README: all listed values are machine-learned estimates of what the stated method would give and should not be cited as calculations or measurements. Some random noise has been added.

The association energy (energy released on pairing, with all species neutral) that estimated HSE06 assigns to the W_i defect and interstitial Au in adjacent positions in the germanium lattice is 0.8 eV.
Question: For the complex formed when an extra Ti atom between lattice sites joins the vacancy-centred Ga4V cluster in silicon, what is the sequential binding energy (energy with which the preformed neutral cluster holds one further neutral interstitial) in estimated HSE06? Answer: about 1.6 eV.
The short answer is that the estimated HSE06 pair binding strength (energy by which the neutral pair lies below its separate neutral constituents) for S at an interstitial site next to a substitutional As atom in Si is 0.6 eV.
Turning to a single Cu atom replacing Si paired with the Ni_i defect at nearest-neighbour distance in SiGe, ordered as zinc blende (the real alloy is random), the estimated HSE06 pairing energy (isolated neutral defects minus neutral pair, positive if bound) amounts to about 1.63 eV.
Our estimated HSE06 estimate of the pair stabilization energy (energy saved by combining two neutral defects into a neutral complex) for one S atom in an interstitial position directly beside N on the Si sublattice in silicon is 2.6 eV.
We consider a single MgAsV defect in Ge (remark: all defects neutral), for which the estimated HSE06 cumulative binding energy is 3.2 eV.
Here the pair stabilization energy (energy saved by combining two neutral defects into a neutral complex) for the nearest-neighbour configuration of one W atom in place of a host Si atom and one Cu atom in an interstitial position in SiGe, ordered as zinc blende (the real alloy is random) is given by estimated HSE06 as 1.6 eV.
Checked the estimated HSE06 defect-defect binding energy for the first-neighbour pair formed by the S-on-Ge substitution and one Ca atom in place of a host Si atom in SiGe, ordered as zinc blende (the real alloy is random) (remark: all defects neutral) and got 3.2 eV.
For a system consisting of Cu occupying one Ge site with Li substituting for Ge as its nearest neighbour in SiGe, ordered as zinc blende (the real alloy is random), the estimated HSE06 complex binding energy (sum of the two neutral formation energies minus that of the neutral pair) is 0.91 eV.
System: the nearest-neighbour configuration of Ru substituting for Si and a vacancy left by a missing Si atom in SiGe (F-43m) (remark: all defects neutral); functional: estimated HSE06; defect-pair binding energy: 0.4 eV.
Result for a single F interstitial trapped by a vacancy with four Ge on neighbouring lattice sites in silicon, estimated HSE06 level, trap binding energy (last interstitial only, all species neutral, positive if trapped): about 2.1 eV.
According to estimated HSE06, the pair binding strength (energy by which the neutral pair lies below its separate neutral constituents) for Al on the Si sublattice with In substituting for Ge as its nearest neighbour in SiGe equals 0.2 eV.
The table lists the estimated HSE06 defect-pair binding energy (all species neutral, positive for attraction) for substitutional Sb on the Si site and the Au interstitial in adjacent positions in the SiGe (F-43m) lattice as 0.8 eV.
The value we adopt for the estimated HSE06 vacancy-dopant cluster binding energy (amount by which the neutral cluster lies below all its isolated neutral parts) of the vacancy-centred B3SbV cluster in silicon is 4.0 eV.
The predicted total binding energy (neutral cluster relative to all its separate neutral parts, positive if bound) for a vacancy whose nearest neighbours include three Ge and one P in Si, using estimated HSE06, is about 2.71 eV.
For a system consisting of the Pt interstitial and the Ag-on-Si substitution in adjacent positions in the SiGe (F-43m) lattice, the estimated HSE06 pair binding energy (energy of the isolated neutral defects minus that of the neutral pair) is 1.6 eV.
Modelling Al on the Ge sublattice in the first coordination shell of an interstitial Mn atom in SiGe with estimated HSE06, one finds that the neutral binding energy (referenced to the two isolated neutral defects, positive if pairing is favoured) is 1.45 eV.
